Surrogate-model predictions

ML-r²SCAN+rVV10 gives Pm-3m RuAl(100) on Fm-3m K2Se(111) (remark: this method failed a lab check: work of separation) an ideal work of separation of 1.12 J/m2.
ML-r²SCAN+rVV10 gives cubic HfRu (110) on a c-BN (110) substrate (remark: this method failed a lab check: work of separation) an ideal work of separation of 2.86 J/m2.